| Formula | Space group | Method | Effective mass of holes [m0] |
|---|---|---|---|
| rhombohedral H20N14O6 | R3 | ML-r2SCAN+rVV10 | 12.1 |
| hexagonal Cl3O6Pr3W | P63/m | ML-DFT (r2SCAN) | 2.49 |
| α-cadmium monouranate | - | ML-DFT (r2SCAN) | 1.74 |
| monoclinic C10H14Br2P10O | P2/c | ML-r2SCAN+rVV10 | 6.1 |